ML-HSE06 gives Zn2GdRh3O8 (R-3m) a predicted band gap of 2.72 eV.